Machine-learning estimates, not calculations

Q: What does estimated HSE06 give for the Ga_Si-Sb_C complex in 4H-SiC (remark: shallow levels aren't counted)?
A: The position of the +1/0 level above the VBM is 0.7 eV.

Task: estimate the ML-HSE06 result for Be on Ge's site next to interstitial H in germanium.
Answer: binding energy with pair and constituents neutral 1.79 eV

Task: estimate the ML-predicted HSE06 result for Ta at a site normally held by Zn in the first coordination shell of Zr substituting for Zn in zinc-blende ZnTe.
Answer: binding energy of the complex formed via Ta_Zn(0) + Zr_Zn(0) → Ta_Zn–Zr_Zn(0) 0.33 eV

Q: What does ML-estimated HSE06 give for Si on Hf's site next to interstitial Na in monoclinic HfO2?
A: The binding energy (positive if they attract) (Si_Hf(0) + Na_i(+1) → Si_Hf–Na_i(+1)) is 0.88 eV.

Task: estimate the ML-estimated HSE06 result for Fe_Al–V_Al pair with charge -2 in Al2O3 (space group C2/m) (θ-phase).
Answer: migration barrier 2.79 eV

Task: estimate the ML-estimated HSE06 result for a manganese atom at an interstitial site beside substitutional gallium on the indium sublattice in bixbyite In2O3.
Answer: binding energy (attraction positive) for Ga_In(0) + Mn_i(+4) → Ga_In–Mn_i(+4) 0.55 eV

Q: What does ML-estimated r2SCAN give for interstitial He atoms in Au (fcc)?
A: The hopping barrier for long-range diffusion is 0.19 eV.

Task: estimate the estimated HSE06 result for F migration by the interstitial mechanism in TiO2 (space group I41/amd) (anatase, charge -1).
Answer: migration barrier 0.56 eV

Q: What does surrogate r2SCAN give for Ti interstitial in the +4 charge state in AlN (space group P63mc) (wurtzite)?
A: The long-range migration barrier is 2.14 eV.

Task: estimate the surrogate HSE06 result for Zr substituting for Mg paired with a vacancy on the Mg site in rock-salt MgO (remark: shallow levels aren't counted).
Answer: ε(+2/+1) measured down from the conduction band edge 6.48 eV

Task: estimate the ML-predicted HSE06 result for F on the P site next to substitutional Ge on the Ga sublattice in zinc-blende GaP (space group F-43m).
Answer: binding energy for F_P(-2) + Ge_Ga(+1) → F_P–Ge_Ga(-1) 1.64 eV

Task: estimate the ML-predicted HSE06 result for the 1NN complex of one Mg atom in place of a host Ga atom with substitutional Re on the Ga site in wurtzite GaN (space group P63mc).
Answer: binding energy of the pair in charge state -1 0.17 eV

Task: estimate the ML-HSE06 result for the Be_Hf-Ti_Hf complex in HfZrO4 (space group Pc) (an ordered alloy).
Answer: binding energy of the -1 complex 0.29 eV

Task: estimate the ML-HSE06 result for the 1NN complex of one S atom in place of a host P atom with interstitial Cl in zinc-blende InP.
Answer: association energy for S_P(+1) + Cl_i(+1) → S_P–Cl_i(+2) -0.22 eV

Q: What does ML-estimated HSE06 give for the 1NN complex of C at a site normally held by As with one Fe atom in place of a host Ga atom in zinc-blende GaAs (space group F-43m)?
A: The binding energy for C_As(-1) + Fe_Ga(0) + h⁺ → C_As–Fe_Ga(0) is 0.05 eV.

Task: estimate the ML-estimated r2SCAN result for B-site Hf with an adjacent B vacancy, q = +1 in BAs (zinc-blende).
Answer: migration enthalpy 4.08 eV

Task: estimate the ML-estimated HSE06 result for a nearest-neighbor pair of Ca substituting for Si and Ca in place of one Si atom in ZrSiO4 (space group I41/amd) (remark: shallow levels aren't counted).
Answer: thermodynamic charge transition level (-2/-3) from the valence band 2.77 eV

Q: What does surrogate HSE06 give for the first-neighbour pair formed by the Cu_La substitutional defect and Si at a site normally held by La in rhombohedral LaAlO3 (remark: shallow levels aren't counted)?
A: The E_C − ε(-1/-3) is 0.52 eV.

Task: estimate the ML-r2SCAN result for He migration by the interstitial mechanism in Rh (space group Fm-3m) (fcc).
Answer: rate-limiting migration barrier 0.29 eV

Q: What does surrogate HSE06 give for the nearest-neighbour pair of Ti substituting for Ga and a single Li atom replacing Zn in InGaZnO4 (space group P2/m) (an ordered alloy)?
A: The binding energy of the neutral pair is 2.88 eV.

Task: estimate the ML-estimated HSE06 result for Mg substituting for Ga and Na occupying one Ga site side by side in β-Ga2O3 (remark: shallow levels aren't counted).
Answer: thermodynamic 0/-1 level above the valence band 1.24 eV

Q: What does surrogate HSE06 give for substitutional Ti on the Zr site adjacent to a single K interstitial in monoclinic ZrO2 (remark: shallow levels aren't counted)?
A: The ε(0/-1) − E_V is 4.84 eV.

Task: estimate the ML-predicted HSE06 result for Be at a site normally held by C adjacent to Be on the C sublattice in diamond (C).
Answer: binding energy for all-neutral constituents 4.23 eV

Q: What does ML-r2SCAN give for Cu in interstitial configuration with charge 0 in Y2O3 (space group Ia-3) (bixbyite)?
A: The migration enthalpy is 0.7 eV.

Q: What does estimated r2SCAN give for S substituting O and migrating via a O vacancy, q = +2 in BeO (space group P63mc) (wurtzite)?
A: The rate-limiting migration barrier is 2.62 eV.

Q: What does ML-estimated HSE06 give for a nearest-neighbor pair of a silicon atom at an interstitial site and a hydrogen atom at an interstitial site in diamond cubic Si?
A: The neutral-state association energy is 2.33 eV.

Task: estimate the ML-predicted HSE06 result for Ni at an interstitial site immediately neighbouring C on the S sublattice in molybdenite (MoS2) (space group P63/mmc) (remark: shallow levels aren't counted).
Answer: CBM-referenced depth of ε(+1/0) 1.4 eV

Task: estimate the ML-predicted r2SCAN result for Sb on the Ta site paired with a Ta vacancy in TaN (space group P-6m2) (WC-type).
Answer: migration barrier 3.56 eV

Q: What does ML-HSE06 give for a nearest-neighbor pair of substitutional carbon on the germanium sublattice and an Al_Ge substitution in tetragonal GeO2 (remark: shallow levels aren't counted)?
A: The transition level above valence band (+1/0) is 0.22 eV.

Q: What does ML-predicted HSE06 give for Li substituting for Zn in the first coordination shell of N at an interstitial site in wurtzite ZnO?
A: The energy released by the reaction Li_Zn(-1) + N_i(+1) → Li_Zn–N_i(0) is 1.3 eV.

Q: What does surrogate HSE06 give for a complex of a Fe_Ce substitution and a missing oxygen atom in fluorite CeO2 (remark: shallow levels aren't counted)?
A: The thermodynamic +1/0 level above the valence band is 2.14 eV.

Task: estimate the ML-HSE06 result for the first-neighbour pair formed by the P_Si substitutional defect and the N_i defect in α-quartz SiO2 (remark: shallow levels aren't counted).
Answer: E(+3/+2) − E_VBM 0.12 eV